Please note that all values here are machine-learned estimates of the indicated method's results, not actual calculations or measurements. Some random noise has been added.

Modelling the first-neighbour pair formed by an interstitial Li atom and Bi on the S sublattice in WS2 (P63/mmc) with surrogate HSE06, one finds that the neutral-pair binding energy (positive when the pair is more stable than its separate neutral parts) is 1.1 eV.
Density functional theory with surrogate HSE06 puts the defect-defect binding energy for substitutional Ni on the In site with the Mo_i defect as its nearest neighbour in zinc-blende InP (remark: all defects neutral) at about 1.64 eV.
System: the product of an interstitial Pt atom falling into the V_In defect in crystalline InGaZnO4, with Ga and Zn ordered in rows; functional: surrogate HSE06; pairing energy (isolated neutral defects minus neutral pair, positive if bound): about 8.28 eV.
Entry for substitutional Se on the C site directly beside a single F atom replacing C in 4H-SiC: surrogate HSE06 binding energy (energy released when two neutral defects form a neutral pair) = 1.8 eV.
Surrogate HSE06 pair binding strength (energy by which the neutral pair lies below its separate neutral constituents) for Br occupying one N site immediately neighbouring an interstitial Pd atom in Si3N4 (P63/m): 0.9 eV.
The surrogate HSE06 number for the binding energy (separated minus paired, all defects neutral) of a pair of adjacent defects in monolayer MoS2 comprising Pd occupying one Mo site and one Ti atom adsorbed on the sheet is about 5.24 eV.
The binding energy (separated minus paired, all defects neutral) that surrogate HSE06 assigns to one O atom in place of a host As atom and one N atom in an interstitial position side by side in BAs (F-43m) is 3.27 eV.
The neutral-pair binding energy for the Bi-on-S substitution in the first coordination shell of a single Cl atom replacing S in MoS2 (P63/mmc), according to surrogate HSE06, is 1.1 eV.
The defect-pair binding energy (all species neutral, positive for attraction) obtained with surrogate HSE06 for the N_S substitutional defect as a nearest neighbour of the Ta adatom in monolayer WS2 is 1.52 eV.
We report the surrogate HSE06 pair dissociation energy (energy needed to split the neutral pair into isolated neutral defects) for Au on the W sublattice and Ca occupying one W site in adjacent positions in the bulk 2H-WS2 lattice as 0.9 eV.
In surrogate HSE06, the neutral-state binding energy associated with Cr on the Ti sublattice in the first coordination shell of a single Cr interstitial in anatase TiO2 is 3.7 eV.
For a system consisting of the O_N substitutional defect and Zr on the B sublattice side by side in bulk hexagonal BN (remark: all defects neutral), the surrogate HSE06 defect-defect binding energy is 2.2 eV.
For the pair stabilization energy (energy saved by combining two neutral defects into a neutral complex) for substitutional C on the Zn site paired with interstitial C at nearest-neighbour distance in zinc-blende ZnS, the surrogate HSE06 value is about 5.5 eV.
We report the surrogate HSE06 pair dissociation energy (energy needed to split the neutral pair into isolated neutral defects) for one P atom in place of a host O atom adjacent to H occupying one O site in BeO (P63mc) as 0.51 eV.
